Formula; Symmetry; Method; Figure of merit ρ_0λ [×10⁻¹⁶ Ω m²]
Li6Zn15Ag10Au5; C2/c; ML-r²SCAN; 14.1
YSiSn3As; P4/mmm; ML-r²SCAN; 15.3
AgInSe₂Sm₅; #5; ML-r2SCAN+rVV10; 36.2
ZrAl2; Cmmm; ML-r²SCAN; 22.0
CaPd3; Pm-3n; ML-r²SCAN; 12.9
Ge₂LaLi₄; #136; ML-r²SCAN; 30.1
CuNiTa₂; #38; ML-r²SCAN; 11.6
PdSr₇TlZn₂; #139; ML-r²SCAN; 34.3
GeNb₂Ta; #139; ML-r²SCAN; 13.2
AsCa₈Ru₂; #12; ML-r2SCAN+rVV10; 38.6
LaAu2Sn; Pmmn; ML-r²SCAN; 19.0
Hf2VFeAl2; Amm2; ML-r²SCAN; 27.5
Au₈Pd₂Sc; #12; ML-r²SCAN; 15.7
SrRh2Mg3; Cmcm; ML-r²SCAN; 22.5
Ca₂Pd₂Sn; #8; ML-r²SCAN; 25.2
Hf3TaC4; Cmmm; ML-r²SCAN; 14.4